Estimates for ideal, clean interfaces

Q: What does ML-estimated r2SCAN+rVV10 give for HoS(100) on a Ru₂Si(001) substrate?
A: The W_sep is 2.41 J m-2.

Q: What does ML-estimated r2SCAN+rVV10 give for HoRh(110) on a trigonal GeO₂(10-10) substrate (remark: this method failed a lab check: work of separation)?
A: The W_sep is 3.51 J m-2.

Task: estimate the ML-estimated r2SCAN+rVV10 result for MgB-terminated MgB₂(10−14) with a Pd(001) overlayer (remark: this method has passed no lab check, and failed one on pairs that react).
Answer: W_sep 3.75 J m-2

Q: What does ML-estimated r2SCAN+rVV10 give for ZrTe₃(001) on a ThRh₃(100) substrate?
A: The W_sep is 2.45 J m-2.

Q: What does ML-estimated r2SCAN+rVV10 give for LaSb₅O₁₂(10-14) on a ScNbO₄(110) substrate?
A: The W_sep is 0.86 J m-2.

Q: What does ML-estimated r2SCAN+rVV10 give for PdCoO₂(01-12) on a Ti₂N(210) substrate?
A: The W_sep is 3.89 J m-2.

Task: estimate the ML-estimated r2SCAN+rVV10 result for Nb₃Te(111) on a CaF₂(111) substrate (remark: this method failed a lab check: work of separation).
Answer: W_sep 0.94 J m-2

Q: What does ML-estimated r2SCAN+rVV10 give for BaMoO₄(001) on a BeTe(110) substrate?
A: The W_sep is 0.63 J m-2.

Q: What does ML-estimated r2SCAN+rVV10 give for ThO₂(110) with a Be(0001) overlayer (remark: this method failed a lab check: a work of adhesion's change between two substrates)?
A: The W_sep is 0.96 J m-2.

Q: What does ML-estimated r2SCAN+rVV10 give for NbAs₂(001) on a Sc₂C(01-11) substrate?
A: The W_sep is 2.94 J m-2.

Task: estimate the ML-estimated r2SCAN+rVV10 result for P21/c Pd7Se2(10-1) on Pm-3m LaSn3(100).
Answer: W_sep 2.56 J m-2

Q: What does ML-estimated r2SCAN+rVV10 give for Pnma Ca2Ge(001) on P63/m Si3N4(10-10)?
A: The W_sep is 2.85 J m-2.

Q: What does ML-estimated r2SCAN+rVV10 give for C2/m BiSe2(10-1) on Pmn21 Cu2HgSiSe4(010)?
A: The W_sep is 0.47 J m-2.

Q: What does ML-estimated r2SCAN+rVV10 give for Cmcm Nb2B3(010) on I4/mcm Fe2B(001)?
A: The W_sep is 4.39 J m-2.

Q: What does ML-estimated r2SCAN+rVV10 give for Fm-3m Pd(100) on Ibam SiS2(100) (remark: this method failed a lab check: work of separation)?
A: The W_sep is 1.44 J m-2.

Task: estimate the ML-estimated r2SCAN+rVV10 result for Mg₃NF₃(100) on a cubic CuI(110) substrate.
Answer: W_sep 0.65 J m-2